Properties predicted by machine learning for possibly hypothetical materials.

- orthorhombic BeZnNi3Os(101) surface (No. 71): ML-r²SCAN workfunction 4.75 eV